CsPb2Cl3.09Br1.91 is described by an ML-estimated E_g of 4.15 electron volts.
Al0.88B0.12N (space group P6_3mc, hexagonal) features an ML-estimated band gap energy of 5.68 eV.
Bi0.04Te0.06Pb0.588Ba0.392Se0.98 / ML-estimated band gap / 0.86 electron volts
Just to confirm, the room-temperature ML-estimated band gap of LaEuAgS3 (Pnma, orthorhombic) is 2.9 eV.
For comparison, Na0.3Li0.2GePb1.75Se4 has an ML-estimated bandgap of 1.02 electron volts.
Inset: Hf0.94Zr0.06N1.2; ML-estimated band gap = 2.13 eV.
Take the ML-estimated fundamental band gap of SmK3Ga6C6 to be 1.24 eV.
Summary
CsNb3Se2O12
ML-estimated energy gap: 3.5 electronvolts
Specification: ML-estimated forbidden gap of Rb2HfCl4Br2, 4.59 eV
The ML-estimated band-gap energy of Sr1.96Y0.37Ge0.63Sb3.04Se8 is roughly 1.3 eV.
Recall: the ML-estimated bandgap of BaFe1.92Os0.08As2 is 0.15 eV.
Note that the room-temperature ML-estimated fundamental gap of MgTe0.5Se0.5 is 3.12 eV.
Rb2TeOF4, ML-estimated band gap: 5.85 eV (RT)
For C8.75N0.25H12O [P-1, triclinic]: ML-estimated band gap ≈ 2.61 eV
Eu2HfGe2Te4S5 has an ML-estimated band gap E_g of 0.28 electron volts.
Summary
Ag2MgSn0.9Pb0.1S4 (Pmn2_1, orthorhombic)
ML-estimated band gap: 2.22 electronvolts